At the ML-r2SCAN level, YZr on top of amorphous alumina (remark: a learned potential made the glass; this method failed a lab check) shows an effective work function of 3.44 eV.
According to ML-r²SCAN+rVV10, Bi2ZnLa in I4/mmm, No. 139 has a plasma frequency of 4.40 eV.
At the ML-r²SCAN+U+rVV10 level, MnNa4O4(001) in P-1, No. 2 shows an ionization energy of 2.95 eV.
At the ML-r²SCAN+rVV10 level, the point defect Vac_Te⁰ in In2CoAsTe2 in I-4m2, No. 119 (Te-rich growth conditions) shows a formation energy of 2.50 eV.